{"formula": "Pt3Sn (111)–Y2Si2O7 (110) interface", "xc": "ML-r2SCAN+rVV10", "remark": "this method failed a lab check", "ideal work of separation (W_sep) [J/m2]": 0.97}
{"formula": "V3Ru2Ga2", "sg": "R-3m", "case": "(10-11) surface", "xc": "ML-r2SCAN+rVV10", "workfunction [eV]": 4.36}
{"formula": "Au (001)–SnO (001) interface", "xc": "ML-r2SCAN+rVV10 with HSE06 band edges", "n-type Schottky barrier [eV]": -0.26}
{"formula": "WMo2O7", "sg": "P63", "case": "(21-30) surface, from the bulk band edges", "xc": "ML-r2SCAN+U", "ionization potential [eV]": 6.36}